A fitted model's guesses for possibly hypothetical materials

When InO₆Sr₂Ta (space group Fm3̄m) is calculated with ML-r2SCAN, the effective mass of electrons is 1.43 m0.
When a-In₀.₇₃Ga₀.₁₄Zn₀.₁₃O₁.₄₃₅ is calculated with ML-r2SCAN (remark: a learned potential made the glass), the DC dielectric constant is 15.3.
When Na3Ca3Ho6Er2IrS18 (space group P21/c) is calculated with ML-GW (G0W0@r2SCAN) (remark: 4f levels left out), the estimated band gap E_g is 2.81 eV.
We ran ML-r2SCAN on CoMn₄Pb₂ (space group P1) and found that its estimated band gap E_g is 0.00 eV.
When CoFe₆Pd₂(105) surface (space group I4/mmm) is calculated with ML-r2SCAN, the work function Φ is 4.60 eV.
We ran ML-r2SCAN on Al₃B₂Pt₅Ru₂Si (space group R3̄m) and found that its intrinsic resistivity at 300 K is 21.1 μΩ-cm.
We ran ML-r2SCAN on Bi₂C₃Ca₇Fe (space group P4mm) and found that its bulk modulus B_0 is 47.8 GPa.
We ran ML-r2SCAN+rVV10 with HSE06 band edges on Co(0001) on SnO2(100) (rutile structure) and found that its E_c − E_F at the interface is -0.24 eV.
When AlOSc₂Y (space group P4/mmm) is calculated with ML-r2SCAN, the elastic shear modulus is 64 GPa.
We ran ML-r2SCAN on CsNbTeO6 (space group Imma) and found that its effective mass of electrons is 0.93 m0.
When Br₉Cs₃HgMg₂ (space group P3₁21) is calculated with ML-r2SCAN+rVV10, the effective mass of electrons is 0.44 m0.
We ran ML-r2SCAN on a-Ti₀.₆₁Zr₀.₂Bi₀.₁₉O₁.₉₀₅ (remark: a learned potential made the glass) and found that its DC dielectric constant is 29.7.
We ran ML-r2SCAN on Ag₃In₄LiS₈ (space group C2/c) and found that its orientation-averaged linear expansion coefficient α(300 K) is 16.4 ×10⁻⁶ K⁻¹.
When Eu₆O₁₂Se (space group R3̄) is calculated with ML-HSE06, the ε_inf is 4.25.
When S migration by the vacancy mechanism in UPS (space group P4/nmm) (path: the easiest) is calculated with ML-r2SCAN on a learned potential's paths, the migration barrier is 1.22 eV.
We ran ML-r2SCAN+rVV10 on B₈NiV (space group P2/m) and found that its estimated band gap E_g is 0.00 eV.